{"formula": "P2Pb3S8", "sg": "P2_13", "xc": "ML-HSE", "predicted bandgap energy [eV]": 3.12}
{"formula": "Mg2P2Sr", "sg": "P-3m1", "xc": "ML-HSEsol", "predicted bandgap energy [eV]": 2.06}
{"formula": "Er2O14S2Te2Zn", "sg": "P-1", "xc": "ML-HSE", "remark": "4f levels left out", "predicted bandgap energy [eV]": 5.75}
{"formula": "At2Cs2K2O", "sg": "I4/mmm", "xc": "ML-HSE", "predicted bandgap energy [eV]": 2.29}
{"formula": "SiTe3Tl2", "sg": "Pnma", "xc": "ML-HSE", "predicted bandgap energy [eV]": 1.01}
{"formula": "K24O45Se11", "sg": "P1", "xc": "ML-HSE", "predicted bandgap energy [eV]": 4.40}
{"formula": "As2CaGe", "sg": "P-4", "xc": "ML-HSE", "predicted bandgap energy [eV]": 1.20}
{"formula": "H6O16S4Zn", "sg": "P2_1/c", "xc": "ML-HSE", "predicted bandgap energy [eV]": 7.66}
{"formula": "CeO6Ra2Ru", "sg": "Fm-3m", "xc": "ML-HSE", "predicted bandgap energy [eV]": 1.52}
{"formula": "AsHRb2", "sg": "Cmcm", "xc": "ML-DD-r²SCANH with spin-orbit coupling", "predicted bandgap energy [eV]": 2.50}
{"formula": "BaAcO2Br", "sg": "I4mm", "xc": "ML-GW (G0W0@r²SCAN)", "predicted bandgap energy [eV]": 4.95}
{"formula": "F3MgNa3O", "sg": "P2_1/c", "xc": "an ML model of an optimally tuned hybrid with spin-orbit coupling", "predicted bandgap energy [eV]": 7.13}
{"formula": "monoclinic europium(III) oxide", "xc": "ML-DD-r²SCANH with spin-orbit coupling", "predicted bandgap energy [eV]": 3.71}
{"formula": "K7YbH12C18SO15", "sg": "Pm", "xc": "ML-HSE", "predicted bandgap energy [eV]": 2.76}
{"formula": "CoP3Si3", "sg": "P2_1", "xc": "ML-GW (G0W0@r²SCAN)", "predicted bandgap energy [eV]": 1.65}
{"formula": "Cl4CuH28N6O2Sr32", "sg": "P-1", "xc": "ML-HSE", "predicted bandgap energy [eV]": 0.00}
{"formula": "ZnBe3Se4", "sg": "R3m", "xc": "ML-HSE", "predicted bandgap energy [eV]": 3.19}
{"formula": "AsO6PuTl", "sg": "P-1", "xc": "ML-HSE", "predicted bandgap energy [eV]": 3.20}
{"formula": "IrSbTm", "sg": "P6_3/mmc", "xc": "ML-HSE", "remark": "4f levels left out", "predicted bandgap energy [eV]": 0.00}
{"formula": "FeO16TaTi6", "sg": "C2/m", "xc": "ML-HSE", "predicted bandgap energy [eV]": 3.25}
{"formula": "BaF6Mn2", "sg": "P-31m", "xc": "ML-HSE", "predicted bandgap energy [eV]": 4.57}
{"formula": "NiC2N4H2", "sg": "Pnnm", "xc": "ML-HSE", "predicted bandgap energy [eV]": 3.99}
{"formula": "FeNdO4Ra", "sg": "Aem2", "xc": "ML-HSEsol", "remark": "4f levels left out", "predicted bandgap energy [eV]": 3.57}
{"formula": "BiCs4F12Pb2Rb", "sg": "P-1", "xc": "ML-PBE0", "predicted bandgap energy [eV]": 5.62}